Rough figures, taken from calculations and perturbed at random

Q: What does approximate DFT-r2SCAN give for vacancy-mediated B diffusion on the Si sublattice in 4H-silicon carbide (-2 charge state, unpaired electrons: 3)?
A: The migration barrier within the (0 0 1) plane is 3.55 eV.

Task: estimate the approximate DFT-HSE06 result for the F–Sc complex (F_O–Sc_Mg) in rock-salt magnesium oxide.
Answer: binding energy (positive = bound) for neutral defects 0.31 eV

Q: What does approximate DFT-HSE06 give for the C–Ca complex (C_O–Ca_Al) in sapphire (aluminum oxide)?
A: The ε(1-/2-) − E_v is 4.76 eV.

Q: What does approximate DFT-HSE06 give for the Te–F complex (Te_Si–F_i) in diamond cubic silicon?
A: The ε(1+/0) − E_v is 1.19 eV.

Task: estimate the approximate DFT-HSE06 result for N on O's site next to Si on In's site in bixbyite In2O3 in Ia-3.
Answer: binding energy (positive = bound) for (N_O–Si_In)^0 from N_O^1- + Si_In^1+ 0.21 eV

Task: estimate the approximate DFT-HSE06 result for As on Ga's site next to Cu on Ga's site in zinc-blende GaAs in F-43m (remark: at or just beyond a band edge in HSE06).
Answer: ε(1-/2-) − E_v 1.34 eV

Q: What does approximate DFT-HSE06 give for the Zn–vacancy complex (Zn_Ga–V_Ga) in 3C-gallium phosphide (remark: the host may rearrange around Zn_Ga–v_Ga(-2); Zn_Ga–v_Ga can rearrange into a lower defect)?
A: The ε(2-/3-) − E_v is 1.57 eV.

Task: estimate the approximate DFT-r2SCAN result for Ni_i migration in polar orthorhombic hafnia (+2 charge state, unpaired electrons: 2).
Answer: ΔE_m ([0 0 1] direction) 2.3 eV